In place of calculations or measurements, all entries below give a machine-learned model's estimate of what the named method would yield. Some random noise has been added.

[estimated DFT-HSE06] The interstitial trapping energy for interstitial Co held at the BeV complex in α-Ge (remark: all defects neutral) is 3.1 eV.
For diamond cubic elemental silicon (Fd-3m, No. 227) containing interstitial N attached to a vacant site bordered by four Zn in substitutional positions, the estimated DFT-HSE06 trap binding energy (last interstitial only, all species neutral, positive if trapped) is about 1.78 eV.
Next is a pair made of zinc at an interstitial site and aluminum on the germanium site (Zn_i–Al_Ge) in zinc-blende Si0.5Ge0.5 (F-43m, #216, long-range-ordered alloy), where estimated DFT-HSE06 puts the binding energy of the complex for neutral pair from neutral constituents (> 0 is attractive) at 2.1 eV.
For reference, the estimated DFT-HSE06 Eb (positive means attraction) for neutral defects for a Ru_Si-O_i pair in diamond cubic silicon is about 0.1 eV.
For P on Si's site next to interstitial Cu in diamond cubic Si (Fd-3m), the binding energy (positive if they attract) (between neutral defects) at the estimated DFT-HSE06 level of theory is 0.20 eV.
For a pair made of substitutional Co and the O interstitial in Si, estimated DFT-HSE06 gives the binding energy for neutral pair from neutral constituents (energy cost of separating the pair) as 0.4 eV.
What does estimated DFT-HSE06 give for the total vacancy-dopant binding energy of the vacancy-centred P2Mg2V cluster in diamond-cubic Ge (Fd-3m) (remark: all defects neutral)? 5.3 eV.
Here the interstitial trapping energy (energy before capture minus energy after, neutral charge states throughout) for Ru at an interstitial site trapped by a single B4V defect in germanium (Ge) is given by estimated DFT-HSE06 as about 3.98 eV.
The neutral-interstitial binding energy that estimated DFT-HSE06 assigns to the complex formed when interstitial W joins a vacancy with one Zn on neighbouring lattice sites in Si-I is 2.6 eV.
Estimated DFT-HSE06 | diamond cubic Si (Fd-3m) containing the F_i defect attached to a vacancy whose nearest neighbours include one As | interstitial detachment energy (cost of moving the added interstitial far from the cluster, all species neutral) | 2.45 eV
Modelling Ag on Ge's site next to interstitial Al in zinc-blende SiGe (F-43m, an ordered alloy) with estimated DFT-HSE06, one finds that the binding energy (positive if they attract) (between neutral defects) is 2.8 eV.
Question: For B on Ge's site next to Y on Ge's site in zinc-blende SiGe (F-43m, an ordered alloy), what is the binding energy (positive if they attract) (between neutral defects) in estimated DFT-HSE06? Answer: about 0.7 eV.
Note on a vacancy whose nearest neighbours include one As and two Be in diamond-cubic Ge (Fd-3m): total neutral-cluster binding energy with estimated DFT-HSE06 is 2.7 eV.
For the Cd_Si–Ni_Si complex in zinc-blende GeSi (ordered alloy), we find the estimated DFT-HSE06 binding energy (neutral defects, positive if bound) to be 0.58 eV.
What does estimated DFT-HSE06 give for the binding energy (neutral pair from neutral constituents, positive if bound) of a Cᵢ-Mnᵢ pair in diamond-cubic Ge (Fd3̄m, No. 227)? about 2.27 eV.
The estimated DFT-HSE06 value of the binding energy (positive if they attract) (between neutral defects) for a Fe–La defect pair (Fe(Ge)–La(Ge)) in zincblende Si0.5Ge0.5 (an ordered alloy) is about 1.5 eV.
